IrCoTe4 (P2/m) by ML-r2SCAN+rVV10 → absorptive part of the interband relative permittivity at 3 eV 12.2
IrPdAu4Si2 (P-6m2) by ML-r2SCAN → absorptive part of the interband relative permittivity at 3 eV 11.8